At the ML-r2SCAN meta-GGA level, Mo in hcp Co at 500 K shows an intergranular segregation free energy of -0.3 eV.

At the ML-r2SCAN meta-GGA level, Mg in Mo at 550 K shows an intergranular segregation free energy of -0.5 eV.

At the ML-r2SCAN meta-GGA level, the Co host with La solute at T = 600 K shows an intergranular segregation free energy of -2.0 eV.

According to ML-r2SCAN meta-GGA, the Cu host with Sc solute at T = 800 K has an intergranular segregation free energy of -0.8 eV.

At the ML-r2SCAN meta-GGA level, the Ru host with I solute at T = 900 K shows an intergranular segregation free energy of -1.4 eV.

According to ML-r2SCAN meta-GGA, the Mo host with V solute at T = 850 K has an intergranular segregation free energy of 0.0 eV.

According to ML-r2SCAN meta-GGA, the Ru host with Ca solute at T = 750 K has an intergranular segregation free energy of -1.1 eV.

At the ML-r2SCAN meta-GGA level, the Al host with Mg solute at T = 550 K shows an intergranular segregation free energy of -0.3 eV.

At the ML-r2SCAN meta-GGA level, Sn in Ta at 800 K shows an intergranular segregation free energy of -0.4 eV.

According to ML-r2SCAN meta-GGA, Zn in Pd at 500 K has an intergranular segregation free energy of -0.1 eV.

At the ML-r2SCAN meta-GGA level, I in Ru at 400 K shows an intergranular segregation free energy of -1.5 eV.

At the ML-r2SCAN meta-GGA level, the Cu host with Cr solute at T = 750 K shows an intergranular segregation free energy of -0.3 eV.

At the ML-r2SCAN meta-GGA level, Te in hcp Co at 650 K shows an intergranular segregation free energy of -0.8 eV.

At the ML-r2SCAN meta-GGA level, the Ir host with P solute at T = 650 K shows an intergranular segregation free energy of -1.8 eV.

According to ML-r2SCAN meta-GGA, the Co host with Y solute at T = 550 K has an intergranular segregation free energy of -1.5 eV.

According to ML-r2SCAN meta-GGA, the Ta host with Li solute at T = 900 K has an intergranular segregation free energy of -0.9 eV.

According to ML-r2SCAN meta-GGA, the Mo host with Te solute at T = 900 K has an intergranular segregation free energy of -1.3 eV.

According to ML-r2SCAN meta-GGA, the Mo host with Sn solute at T = 400 K has an intergranular segregation free energy of -1.0 eV.

According to ML-r2SCAN meta-GGA, the Cu host with Ga solute at T = 500 K has an intergranular segregation free energy of -0.2 eV.

At the ML-r2SCAN meta-GGA level, the Ag host with Y solute at T = 700 K shows an intergranular segregation free energy of -0.4 eV.

According to ML-r2SCAN meta-GGA, Sn in Al at 900 K has an intergranular segregation free energy of -0.6 eV.

According to ML-r2SCAN meta-GGA, the Mo host with C solute at T = 750 K has an intergranular segregation free energy of -2.2 eV.

According to ML-r2SCAN meta-GGA, the Ag host with La solute at T = 450 K has an intergranular segregation free energy of -1.0 eV.

At the ML-r2SCAN meta-GGA level, the Al host with Sc solute at T = 750 K shows an intergranular segregation free energy of -0.4 eV.